Estimates, from a fitted model

For each compound: ML-estimated fundamental band gap [eV]; ML-estimated modulus of rigidity [GPa]; ML-estimated modulus of elasticity [GPa]; ML-estimated volume modulus [GPa]
Ca4FS8Sb3: 1.85, 22, 56, 43.4
BaS4SiZn: 4.25, 21, 53, 39.0
Ga0.8In0.2LiTe2: 1.91, 12, 32.4, 30.4
P63 Al0.7In0.3MnS7Y3: 2.18, 34, 87, 68
BiOBr0.86I0.14: 2.19, 22, 54, 42.0
Rb2Ga2As2S6.3O2.7: 2.98, 13, 32.9, 21.6
K3SbSe11V2: 1.26, 9, 22.4, 18.2
In2Te0.15Pt0.85I6: 1.76, 7.0, 18.5, 14.0
P63/mmc CrSe1.85O0.15: 0.80, 29, 71, 50
As0.2P0.8Cl3: 3.83, 4.5, 11.6, 7.9
Cs2NaCrCl6: 2.92, 11, 28.5, 21.4
LiScTe2: 1.16, 23, 57, 35.9
In1.01Cu1.5Se1.5: 1.04, 23, 62, 61
Cr4H3O26P5Se2: 3.09, 45, 109, 64
Al2O7W2: 1.46, 130, 322, 227
I4/mmm Y2SeO2: 3.63, 64, 159, 114
Ga2SnSi0.25Ge0.75S6: 2.28, 18, 44.2, 30.8
Na2PRb: 1.12, 11, 28.1, 23.0
Fe0.1615Pt0.0085ZrSe2: 0.44, 26, 66, 50
LiBr0.8Cl0.2: 7.46, 17, 41.3, 27.7
BaSr2Ni2O8: 0.96, 46, 119, 101
Ge2Li2O6Zn: 4.98, 42, 109, 79
LaOPS2: 3.27, 23, 59, 48.1
GeRbS10TbV4: 0.78, 30, 76, 58